Rough figures, taken from calculations and perturbed at random

- GeO2 (space group P3121), +1 state of Au on interstitial sites, α-quartz: approximate r2SCAN hopping barrier for long-range diffusion (along [0 0 1]) 0.63 eV
- β-Si3N4, mobile interstitial Ta [+2], unpaired electrons: 3: approximate r2SCAN rate-limiting migration barrier (along [0 0 1]) 1.67 eV
- Al2O3 (space group C2/m), migration of interstitial manganese, θ-phase, charge 0, unpaired electrons: 3: approximate r2SCAN migration barrier (along [0 1 0]) 0.06 eV
- hexagonal La2O3, interstitially diffusing S with charge +2: approximate HSE06 energy barrier for diffusion (excluding formation) (within the (0 0 1) plane) 0.67 eV
- Ge (space group Fd-3m), 0 state of the interstitial Mo atom, diamond-cubic: approximate HSE06 (remark: At the highest saddle the closed shell isn't the lowest electronic state; If the spin changes on the way, to 2 unpaired electrons, the barrier in r2SCAN in the smaller cell could be as low as 0.80 eV; If the spin changes on the way, to 4 unpaired electrons, the barrier in r2SCAN could be as low as 0.80 eV; If the spin changes on the way, to 4 unpaired electrons, the barrier in HSE06 could be as low as 0.87 eV) activation energy for migration (in all three dimensions) 1.12 eV
- HfO2 (space group P21/c), P(i), q = -1, monoclinic: approximate r2SCAN diffusion barrier (within the (1 0 0) plane) 1.65 eV
- LaAlO3, Ti interstitial with charge +4, rhombohedral: approximate r2SCAN (remark: In r2SCAN a form with the displaced host atom further from the guest, or the host further rearranged, lies up to 0.3 eV below the lowest compact form) migration barrier (in all three dimensions) 2.37 eV
- WS2, interstitially diffusing Mg, q = +2, bulk 2H: approximate r2SCAN long-range migration barrier (within the (0 0 1) plane) 0.93 eV
- Cu (space group Fm-3m), Nb hopping via vacancies, fcc, on Cu's site, paired with a vacancy of Cu: approximate r2SCAN diffusion barrier (in all three dimensions) 1 eV
- 3C-SiC, interstitial Ga atoms in the +3 charge state: approximate r2SCAN diffusion barrier (in all three dimensions) 2.5 eV
- TiSi2 (space group Fddd), nickel hopping via vacancies, C54, on Ti's site, paired with a vacancy of Ti: approximate r2SCAN hopping barrier for long-range diffusion (along [1 1 0]) 3.81 eV
- HfSiO4 (space group I41/amd), Br_int^+1, zircon-type: approximate r2SCAN activation energy for migration (along [0 0 1]) 0.8 eV